* AlP$_{2}$ (P2$_{1}$/c, monoclinic): ML-r²SCAN splitting of the top two valence bands 0.021 eV
* C$_{12}$H$_{8}$PtN$_{2}$ (P2$_{1}$/m, monoclinic): ML-r2SCAN+rVV10 splitting of the top two valence bands 0.094 eV
* Ba$_{8}$Ti$_{3}$RuO$_{12}$F$_{8}$ (P4/nmm, tetragonal): ML-r²SCAN splitting of the top two valence bands 0.069 eV
* double perovskite Sr$_{2}$InTaO$_{6}$: ML-r²SCAN splitting of the top two valence bands 0.000 eV
* Fe$_{2}$MoO$_{4}$(SeO$_{3}$)$_{2}$ (Pnma, orthorhombic): ML-r²SCAN splitting of the top two valence bands 0.000 eV
* NaTl$_{2}$Ge$_{2}$S$_{4}$ (P3m1, trigonal): ML-r²SCAN splitting of the top two valence bands 0.440 eV
* AgLiTeCl$_{6}$ (I4/mmm, tetragonal): ML-r2SCAN+rVV10 splitting of the top two valence bands 0.245 eV
* ordered Hg$_{0.8}$Zn$_{0.2}$S (R3m, rhombohedral): ML-r²SCAN splitting of the top two valence bands 0.000 eV
* SrZnH$_{4}$ (Cmc2$_{1}$, orthorhombic): ML-r²SCAN splitting of the top two valence bands 0.437 eV
* Ag$_{2}$MgTiTe$_{4}$ (I-42m, tetragonal): ML-r2SCAN+rVV10 splitting of the top two valence bands 0.023 eV
* LiK$_{2}$(BF$_{4}$)F$_{2}$ (P1, triclinic): ML-r²SCAN splitting of the top two valence bands 0.007 eV
* Bi$_{2}$GeSe$_{4}$ (C2/m, monoclinic): ML-r2SCAN+rVV10 splitting of the top two valence bands 0.514 eV
* Ca$_{8}$N$_{4}$Te (P3, trigonal): ML-r²SCAN splitting of the top two valence bands 0.576 eV
* RbScInAgS$_{4}$O$_{16}$ (P2$_{1}$/m, monoclinic): ML-r²SCAN splitting of the top two valence bands 0.001 eV
* Ca2Hf7O16 (R-3): ML-r2SCAN+rVV10 splitting of the top two valence bands 0.027 eV
* Ra4Ga6O12Te (I-43m): ML-r²SCAN splitting of the top two valence bands 0.001 eV